Crystal, Symmetry, Method, ρ(300 K) [micro-ohm cm]
ScPtF, P6̄2m, ML-PBEsol + SOC, 54
LuAl3, Pm-3m, ML-r2SCAN meta-GGA, 7.4
BaNb₂CO₃, I4/mmm, ML-r2SCAN meta-GGA, 37.6
Ba₃LaAl₅Ge₅, Pmn2₁, ML-r2SCAN meta-GGA, 80